These calculated values have been blurred a little, so none is exact

[approximate HSE06] 4H-SiC, nearest-neighbour pair of P at a site normally held by C and P occupying one Si site: binding energy of the complex formed via P_C(+1) + P_Si(+1) → P_C–P_Si(+2) = -0.35 eV
[approximate HSE06] α-Al2O3, Hf_Al-O_i pair: ε(+2/+1) above the valence band maximum = 0.91 eV
[approximate HSE06] bixbyite In2O3, complex of the Si-on-In substitution and substitutional Ga on the In site at nearest-neighbour separation: binding energy with the Fermi level at the host's own trapped hole's level = 0.52 eV
[approximate HSE06] monoclinic ZrO2, nearest-neighbor pair of Si in place of one Zr atom and a Mg atom occupying a Zr site: equilibrium binding energy at mid-gap = 0.45 eV
[approximate HSE06] polar orthorhombic HfO2, Mg on Hf's site next to Ta on Hf's site (remark: the host may rearrange around Mg_Hf–Ta_Hf(+1)): +1/-1 level, VBM-referenced = 0.85 eV
[approximate HSE06] silicon, N_Si + V_Si complex with charge -1, unpaired electrons: 2: energy barrier for diffusion (excluding formation) (in all three dimensions) = 3.08 eV
[approximate HSE06] β-Ga2O3, single Be atom replacing Ga with substitutional Ca on the Ga site as its nearest neighbour (remark: the host may rearrange around Be_Ga–Ca_Ga(+1)): energy gain upon Be_Ga(+1) + Ca_Ga(0) → Be_Ga–Ca_Ga(+1) = 1.03 eV
[approximate HSE06] wurtzite GaN (P63mc), Mn in place of one Ga atom paired with a F atom at an interstitial site (remark: Mn_Ga–F_i can rearrange into a lower defect): location of ε(0/-1) above the valence band edge = 1.47 eV
[approximate HSE06] wurtzite AlN (P63mc), C on N's site next to Ca on Al's site: binding energy (positive if they attract) (C_N(0) + Ca_Al(0) → C_N–Ca_Al(0)) = 0.63 eV
[approximate HSE06] SiO2 (P3221), 0 state of interstitial Pd, α-quartz: migration enthalpy (along [0 0 1]) = 0.13 eV
[approximate HSE06] cubic Y2O3 (Ia-3), Zr occupying one Y site with a single Al atom replacing Y as its nearest neighbour: binding energy (positive if they attract) (Al_Y(0) + Zr_Y(+1) → Al_Y–Zr_Y(+1)) = 0.44 eV
[approximate HSE06] zinc-blende GaAs (F-43m), As on Ga's site next to Mg on Ga's site: complex binding energy for total charge +1 = 0.36 eV
[approximate r2SCAN] TiO2 (P42/mnm), C migration by the interstitial mechanism, rutile, charge +4: kinetic barrier to long-range diffusion (along [0 0 1]) = 0.34 eV
[approximate HSE06] wurtzite ZnO, Mg on Zn's site next to a vacancy of O: pair binding energy (Mg_Zn(0) + v_O(+2) → Mg_Zn–v_O(+2)) = -0.32 eV
[approximate HSE06] InGaZnO4 (P2/m), O interstitial beside Sn substituting for In, an ordered alloy (remark: Sn_In–O_i(-1) is lower with its parts further apart): fixed-charge binding energy (q = -1) = 0.41 eV
[approximate r2SCAN] GeO2 (P42/mnm), P migration by the interstitial mechanism, rutile, charge +3: energy barrier for diffusion (excluding formation) (in all three dimensions) = 3.17 eV
[approximate HSE06] germanium, complex of a Bi_Ge substitution and substitutional Sn on the Ge sublattice: neutral binding energy = -0.35 eV
[approximate HSE06] HfZrO4 (Pc), F occupying one O site paired with the W_Hf substitutional defect at nearest-neighbour distance, an ordered alloy (remark: some electrons of F_O–W_Hf(-5) may be the host's own; F_O–W_Hf(-5) may not be converged; some electrons of W_Hf(-4) may be the host's own): defect-pair binding energy for F_O(-1) + W_Hf(-4) → F_O–W_Hf(-5) = 0.69 eV
[approximate HSE06] rutile SnO2 (P42/mnm), Zn-on-Sn substitution next to the Ta-on-Sn substitution: Fermi-level-dependent binding energy at the conduction band's bottom = 1.39 eV
[approximate HSE06] C (Fd-3m), Be_C-Be_C pair: energy gain upon Be_C(0) + Be_C(0) → Be_C–Be_C(0) = 3.13 eV
[approximate HSE06] zinc-blende SiGe, nearest-neighbour configuration of the P_Ge substitutional defect and Sb at a site normally held by Si, an ordered alloy: pair binding energy (P_Ge(+1) + Sb_Si(+1) + 2 e⁻ → P_Ge–Sb_Si(0)) = 0.3 eV
[approximate HSE06] tetragonal SrTiO3, Fe_Ti-V_O pair (remark: sensitive to the host's soft mode; the perfect host can distort, which the reference lacks): +4/+3 ionization level above the VBM = 0.53 eV